## PdHg(110) on a MgTe(10-10) substrate
ML-r2SCAN+rVV10 results
remark: this method failed a lab check
work of separation: 0.88 J/m²

## rhombohedral Al2Co15Ho2(11-20) surface (R-3m)
ML-RPBE results
adsorption energy of N by RPBE: -1.15 eV

## CaZrTiO5 (C2/c)
ML-PBE0 results
remark: without LO-TO splitting
top optical phonon: 856 cm-1

## PdBi2 in contact with GaN(10-10)
ML-r2SCAN with HSE06 band edges results
remark: this method failed a lab check
electron barrier: 1.22 eV

## interface between Zr(0001) and YOF(0001)
ML-r2SCAN+rVV10 results
remark: this method failed a lab check
work of separation: 0.84 J/m²

## trigonal NbScF3 (P-3)
ML-r²SCAN results
energy of formation: -3.07 eV/atom

## rhombohedral Be4B6O12S (R3c)
ML-r²SCAN results
bulk modulus: 189 GPa

## trigonal Cu3As2P2O14 (P-3m1), neutral O-site vacancy, O-rich conditions
ML-r²SCAN results
defect formation energy: 1.53 eV

## monoclinic Zn3Ir4Nb (C2/m)
ML-r²SCAN results
plasma frequency: 4.53 eV

## tetragonal LaCaPS(1 0 0) surface (I4mm), from the bulk band edges
ML-r2SCAN+rVV10 results
ionization energy: 4.08 eV

## CdxMg1−xTe (x = 0.3125)/Hg0.375Mg0.625S0.4375Te0.5625 heterojunction on a (001) Cd0.5625Mg0.4375Te substrate
ML-HSE06 with spin–orbit coupling results
remark: this method failed a lab check
hole barrier from the first layer into the second: -0.13 eV

## non-crystalline As0.19S0.81
ML-HSE results
remark: a learned potential made the glass
estimated gap without tail states: 2.94 eV

## a-SiO2/(Ba,Li)Ox/a-HfO2 (Ba:Li = 50:50 in the interlayer)
ML-r²SCAN results
remark: a learned potential made the glass; this method failed a lab check; the HfO2 is largely crystalline
threshold shift: -1.199 V

## tetragonal WZn5Hf15N19(1 0 1) surface (P-4m2)
an ML model of the study of adsorption in HSE06 (starting from r2SCAN's structures) results
adsorption energy of H by HSE06: -1.05 eV

## trigonal PuNiLaO6 (P-31c)
ML-HSE results
electronic permittivity: 4.85

## hexagonal W2La2C3 (P6mm)
ML-r²SCAN results
estimated band gap: 0.00 eV

## Pna21 ZnCl2(010) on Pm-3m BaSnO3(100)
ML-r2SCAN+rVV10 with HSE06 band edges results
valence offset (film less substrate): -0.43 eV

## interface between Cu(001) and YTaO4(010)
ML-r2SCAN+rVV10 with HSE06 band edges results
electron barrier: 1.03 eV

## monoclinic Ta2In2O5(1 0 0) surface (P2_1/c)
ML-r²SCAN results
work function: 3.87 eV

## MgHgS2 (Pmc21), Li on Hg's site
ML-HSE results
remark: further charges may be stable
transition level above valence band (0/-1): 0.35 eV

## MgZnSe2 (P-4m2), (111) surface, from the bulk band edges
ML-r²SCAN results
ionization energy: 6.25 eV

## monoclinic CdMgTeSe (Cm), Se-site vacancy
ML-HSE results
remark: further charges may be stable
transition level above valence band (0/-1): 2.18 eV

## tetragonal Mg2SiS4(1 1 0) surface (I-42m)
ML-r²SCAN results
ionization energy: 6.80 eV

## monoclinic Ca2SiS8O28 (P2_1/c)
ML-GW (G0W0@r2SCAN) results
estimated band gap: 9.51 eV

## a-Pt0.54Zr0.37Ti0.09
ML-r²SCAN results
remark: a learned potential made the glass
formation energy: -0.99 eV/atom

## orthorhombic NaCsTeOF6 (Cmc2_1), Na vacancy migration, ion charge: 2, path: the easiest
ML-r2SCAN on a learned potential's paths results
migration barrier: 0.66 eV

## amorphous Si34Se66
ML-HSE results
remark: a learned potential made the glass
estimated gap without tail states: 3.01 eV

## Ba3Sc(CO3)F7 (Cmcm)
ML-HSE results
electronic permittivity: 2.43

## Pm-3m NdZn(110) on Pa-3 PtP2(100)
ML-r2SCAN+rVV10 with HSE06 band edges results
remark: this method failed a lab check; 4f levels left out
electron barrier: 0.95 eV

## tetragonal In3TlCu2Y3 (P-4)
ML-r²SCAN results
bulk modulus: 73 GPa

## interface between Au(001) and MgSiN2(100)
ML-r2SCAN+rVV10 with HSE06 band edges results
electron barrier: 3.67 eV

## orthorhombic W4Zn3NiO16 (Pna2_1)
ML-r²SCAN results
mean electron mass: 3.3 m_e